Calculated results with some random noise added

We ran approximate HSE on the v_As–N_As center in cubic gallium(III) arsenide (remark: N_As–v_As can rearrange into a lower defect) and found that its (+/-) thermodynamic transition level above the valence band edge is 0.53 eV. We ran approximate HSE on the Mg_Hf–La_Hf center in monoclinic hafnium dioxide in P2_1/c (remark: the host may rearrange around La_Hf–Mg_Hf(-1)) and found that its (-/3-) thermodynamic transition level above the valence band edge is 1.91 eV. We ran approximate HSE on the Pt_Si–B_Si center in diamond cubic silicon and found that its (0/-) thermodynamic transition level above the valence band edge is 1.01 eV. When the H_i–v_C center in 4H-silicon carbide is calculated with approximate HSE, the (0/-) thermodynamic transition level above the valence band edge is 2.71 eV.